Calculated results with some random noise added

We ran approximate HSE06 on Sn at a Hf site paired with a vacancy on the Hf site in monoclinic HfO2 (remark: the host may rearrange around Sn_Hf–v_Hf(0); Sn_Hf–v_Hf can rearrange into a lower defect; the host may rearrange around v_Hf(0)) and found that its fixed-charge binding energy (q = 0) is -0.49 eV.